Estimates for ideal, clean interfaces

* P-3m1 PdTe2(0001) grown on R-3 MgPSe3(0001): ML-predicted r2SCAN+rVV10 (remark: this method failed a lab check: work of separation) ideal work of separation (W_sep) 0.2 J/m2